ML-hybrid DFT (HSE06) gives C_{O} in monoclinic Ag2SeO3 [P2_1/c] (remark: further charges may be stable) a (0/-1) thermodynamic transition level above the valence band edge of 2.0 eV.
ML-r²SCAN with HSE06 band edges gives H_{i} in rhombohedral LiNbO2 [R3m] (remark: further charges may be stable) a (0/-1) thermodynamic transition level above the valence band edge of 1.9 eV.
ML-r²SCAN+rVV10 with HSE06 band edges predicts that V_{Se} in hexagonal In3W2Se7 [P-6] (remark: further charges may be stable) has a (0/-1) thermodynamic transition level above the valence band edge of 1.0 eV.
ML-r²SCAN with HSE06 band edges predicts that V_{Ag} in orthorhombic Ag2CdSiTeSe3 [P2_12_12_1] (remark: further charges may be stable) has a (0/-1) thermodynamic transition level above the valence band edge of 0.1 eV.
ML-hybrid DFT (HSE06) predicts that P_{S} in tetragonal GeS2 [I4_1/acd] (remark: further charges may be stable) has a (0/-1) thermodynamic transition level above the valence band edge of 1.8 eV.
ML-r²SCAN with HSE06 band edges gives Si_{B} in orthorhombic Mg2(BO3)F [Pnma] (remark: further charges may be stable) a (0/-1) thermodynamic transition level above the valence band edge of 4.1 eV.
ML-r²SCAN with HSE06 band edges gives Cu vacancy in Cu2ZnSnS4 [I-4] (remark: further charges may be stable) a (0/-1) thermodynamic transition level above the valence band edge of 0.0 eV.
ML-r²SCAN with HSE06 band edges predicts that Si_{Sb} in tetragonal double perovskite Sr2GaSbO6 (remark: further charges may be stable) has a (0/-1) thermodynamic transition level above the valence band edge of 1.3 eV.
ML-r²SCAN with HSE06 band edges predicts that F_{O} in monoclinic NaPbB5O9 [P2_1/c] (remark: further charges may be stable) has a (0/-1) thermodynamic transition level above the valence band edge of 4.9 eV.
ML-r²SCAN+rVV10 with HSE06 band edges gives F_{S} in orthorhombic SrY2S4 [Cmcm] (remark: further charges may be stable) a (0/-1) thermodynamic transition level above the valence band edge of 2.7 eV.
ML-hybrid DFT (HSE06) gives V_{Sn} in tetragonal SrCaSn [P4/nmm] (remark: further charges may be stable) a (0/-1) thermodynamic transition level above the valence band edge of 0.9 eV.
ML-hybrid DFT (HSE06) gives Mg on Y's site in Y3BO3N2 [R3m] (remark: further charges may be stable) a (0/-1) thermodynamic transition level above the valence band edge of 0.7 eV.